Machine-learning estimates, not calculations

the Y (0001)/matlockite-structured LaOCl (001) interface was studied in surrogate r2SCAN+rVV10 (remark: this method failed a lab check: a work of adhesion's change between two substrates), where its interfacial work of separation equals 0.8 J/m². TiSi2 (001) [Fddd] on CdSe (10-10) [P63mc] was studied in surrogate r2SCAN+rVV10 (remark: this method failed a lab check: work of separation), where its interfacial work of separation equals 1.1 J/m². Within surrogate r2SCAN+rVV10, the Pd (001)/B-terminated rhenium diboride-structured ReB2 (0001) interface (remark: this method has passed no lab check, and failed one on pairs that react) is found to have an interfacial work of separation of 3.4 J/m². Within surrogate r2SCAN+rVV10, PdSb2 (100) [Pa-3] on LaSb (100) [Fm-3m] is found to have an interfacial work of separation of 1.2 J/m². the Ni (111)/fluorite-structured SrF2 (110) interface was studied in surrogate r2SCAN+rVV10 (remark: this method failed a lab check: a work of adhesion's change between two substrates), where its interfacial work of separation equals 0.5 J/m². Within surrogate r2SCAN+rVV10, TbNiSb (110) [F-43m] on BaF2 (110) [Fm-3m] is found to have an interfacial work of separation of 1 J/m². Within surrogate r2SCAN+rVV10, PrPt2 (111) [Fd-3m] on CuAl2 (110) [I4/mcm] is found to have an interfacial work of separation of 3.1 J/m². Within surrogate r2SCAN+rVV10, R-3m HgIn(10-14) on Pm-3m SmRh(100) is found to have an interfacial work of separation of 2.7 J/m². Within surrogate r2SCAN+rVV10, P63/mmc Nb4AlC3(0001) on P-3m1 Li2CeP2(0001) (remark: this method failed a lab check: work of separation) is found to have an interfacial work of separation of 2.1 J/m². Within surrogate r2SCAN+rVV10, TiB2 (0001) [P6/mmm] on VB2 (10-11) [P6/mmm] is found to have an interfacial work of separation of 5.2 J/m². Within surrogate r2SCAN+rVV10, TaIr3 (111) [Pm-3m] on Ni3Si (111) [Pm-3m] is found to have an interfacial work of separation of 4.8 J/m². Within surrogate r2SCAN+rVV10, CaI2 (0001) [P-3m1] on CaF2 (110) [Fm-3m] is found to have an interfacial work of separation of 0.2 J/m². NiAl (110) [Pm-3m] on Cu2HgSiTe4 (110) [I-42m] was studied in surrogate r2SCAN+rVV10 (remark: this method failed a lab check: work of separation), where its interfacial work of separation equals 1 J/m². Within surrogate r2SCAN+rVV10, Fe3Al (100) [Fm-3m] on SrCaSi (001) [Pnma] (remark: this method failed a lab check: work of separation) is found to have an interfacial work of separation of 1.8 J/m². ThRh3 (111) [Pm-3m] on YCu5 (0001) [P6/mmm] was studied in surrogate r2SCAN+rVV10, where its interfacial work of separation equals 3.8 J/m². Within surrogate r2SCAN+rVV10, Sn (100) [I41/amd] on Cu2CdGeS4 (010) [Pmn21] (remark: this method failed a lab check: work of separation) is found to have an interfacial work of separation of 0.4 J/m². the Pt (111)/CuAl2-structured Ta2Si (112) interface was studied in surrogate r2SCAN+rVV10 (remark: this method has passed no lab check, and failed one on pairs that react), where its interfacial work of separation equals 4.9 J/m². Within surrogate r2SCAN+rVV10, VIr3 (110) [Pm-3m] on Pd (100) [Fm-3m] is found to have an interfacial work of separation of 5 J/m². MoC (11-20) [P-6m2] on ScTaO4 (010) [P2/c] was studied in surrogate r2SCAN+rVV10 (remark: this method failed a lab check: work of separation), where its interfacial work of separation equals 1.9 J/m². Within surrogate r2SCAN+rVV10, Nb (110) [Im-3m] on TiSi2 (001) [Cmcm] is found to have an interfacial work of separation of 4.3 J/m². Within surrogate r2SCAN+rVV10, TiRe (110) [Pm-3m] on NbP (101) [I41md] is found to have an interfacial work of separation of 4.9 J/m². SrPd2 (111) [Fd-3m] on B13C2 (0001) [R-3m] was studied in surrogate r2SCAN+rVV10, where its interfacial work of separation equals 2.9 J/m². Within surrogate r2SCAN+rVV10, Co2FeAl (100) [Fm-3m] on ZrCl2 (0001) [R3m] (remark: this method failed a lab check: work of separation) is found to have an interfacial work of separation of 0.7 J/m². Within surrogate r2SCAN+rVV10, Mo2N (101) [I41/amd] on Cu2CdSiTe4 (001) [I-42m] (remark: this method failed a lab check: work of separation) is found to have an interfacial work of separation of 2.8 J/m².